According to ML-r2SCAN with HSE06 band edges, MoNi3 on Si(110), with segregated Te (remark: this method failed a lab check) has a φ_Bn of 0.33 eV.
At the ML-r2SCAN with HSE06 band edges level, TiZn2 on 3C-SiC(001) (remark: this method failed a lab check) shows a φ_Bn of 0.28 eV.
At the ML-r2SCAN with HSE06 band edges level, LaC2 deposited on Si(001), with interfacial Au (remark: this method failed a lab check) shows a φ_Bn of 0.30 eV.
According to ML-r2SCAN with HSE06 band edges, ScRh deposited on 6H-SiC(000-1) (remark: this method failed a lab check) has a φ_Bn of 1.58 eV.
At the ML-r2SCAN with HSE06 band edges level, MgRh deposited on BP(110) (remark: this method failed a lab check) shows a φ_Bn of 1.42 eV.
At the ML-r2SCAN with HSE06 band edges level, ScNi2Ga deposited on Ge(110) (remark: this method failed a lab check) shows a φ_Bn of 0.38 eV.
At the ML-r2SCAN with HSE06 band edges level, V3Rh deposited on β-Ga2O3(001) (remark: this method failed a lab check) shows a φ_Bn of 0.03 eV.
At the ML-r2SCAN with HSE06 band edges level, HfSn on AlAs(001) (remark: this method failed a lab check) shows a φ_Bn of 0.71 eV.
According to ML-r2SCAN with HSE06 band edges, OsO2 deposited on CdSe(10-10) (remark: this method failed a lab check) has a φ_Bn of 0.29 eV.
According to ML-r2SCAN with HSE06 band edges, Nb3Os deposited on AlGaAs2(001) (remark: this method failed a lab check) has a φ_Bn of 0.83 eV.
At the ML-r2SCAN with HSE06 band edges level, BeCu deposited on AlGaSb2(110) (remark: this method failed a lab check) shows a φ_Bn of 0.34 eV.
According to ML-r2SCAN with HSE06 band edges, MoIr on ZnO(000-1) (remark: this method failed a lab check) has a φ_Bn of 0.06 eV.
At the ML-r2SCAN with HSE06 band edges level, V2H deposited on diamond(111) (remark: this method failed a lab check) shows a φ_Bn of 4.10 eV.
According to ML-r2SCAN with HSE06 band edges, Nb3Pt on AlGaAs2(110) (remark: this method failed a lab check) has a φ_Bn of 0.78 eV.
According to ML-r2SCAN with HSE06 band edges, Ti3Pd5 deposited on GaN(000-1) (remark: this method failed a lab check) has a φ_Bn of 0.92 eV.
According to ML-r2SCAN with HSE06 band edges, PtSn4 deposited on CdSe(0001) (remark: this method failed a lab check) has a φ_Bn of -0.07 eV.